Estimates, from a fitted model

# ML-estimated highest phonon frequency [cm⁻¹]; ML-estimated modulus of compression [GPa]
NaGaSe2 = 260 30.9
Li2SeS3 = 440 28.6
NdCr0.9Fe0.1O3 = 700 191
AlOSe2 (P21/c, no. 14) = 710 24.7
Rb2Cu3Ge4S12 = 450 26.0
Sm2BaO4 = 560 110
KV2BS7 = 780 19.5
TbSbO4 = 760 158
CrGe0.9Si0.1Te3 = 340 34.4
Cs2Hf0.98Re0.02Cl6 = 320 12.2
Sc(ONa)3 = 580 71
IrGeO4 = 830 270
MnPSc3 (R-3, no. 148) = 360 89
NaInC2O6 = 1500 68
Er2PO2 = 560 100
CaIr0.68Rh0.32O3 = 680 170
CaC4F6 = 1600 17.9
PFeO3 = 1100 89
Ca2ZnO3 (Immm, no. 71) = 590 117
NdFeAsO0.8F0.2 = 470 97
Ni0.969P0.6Ta2.4S6 = 460 84
NdRh2Au (Cmcm) = 210 140
Rb2P2Pd = 500 22.1
CrInTeSe6 = 270 34.7